Machine-learning estimates, not calculations

Crystal & Space group & Case & Method & Remark & Result \\
\hline
monoclinic HfO2 & P21/c & Te on O's site next to interstitial N & ML-predicted DFT-HSE06 & shallow levels aren't counted & transition level above valence band (+8/+6) 0.52 eV \\
alpha-Al2O3 & R-3c & C on Al's site next to interstitial Cu & ML-DFT-HSE06 & shallow levels aren't counted & transition level above valence band (-2/-3) 7.05 eV \\